ML estimates (not calculations)

compound  theory  remark  estimated Tauc gap energy ET [eV]
amorphous Sr43Hf29Ti17Cu11 oxide  ML-r²SCAN with HSE06's shift  a learned potential made the glass; this method failed a lab check  4.42
amorphous Si57Zr25Al10Mg8 oxynitride with 28% N  ML-r²SCAN with HSE06's shift  a learned potential made the glass; this method failed a lab check  4.13
amorphous Al68B24Si8 oxide  ML-r²SCAN with HSE06's shift  a learned potential made the glass; this method failed a lab check  6.18
amorphous Sb38As14Te48  ML-r²SCAN with HSE06's shift  a learned potential made the glass; this method failed a lab check  0.57